Neural-network predictions for possibly hypothetical materials

Calculations on TiN(001) on SrF2(110) (fluorite structure) with ML-r2SCAN+rVV10 with HSE06 band edges yield a ΦBn of 2.10 eV.

With ML-r2SCAN+rVV10 with HSE06 band edges, we obtain for Pb(111) on BP(110) (zinc blende structure) a ΦBn of 1.29 eV.

Calculations on Rh(001) on In2O3(11−20) (corundum structure) with ML-r2SCAN+rVV10 with HSE06 band edges yield a ΦBn of -0.25 eV.

Calculations on the Cd(0001)/LiF(110) interface with ML-r2SCAN+rVV10 with HSE06 band edges yield a ΦBn of 5.78 eV.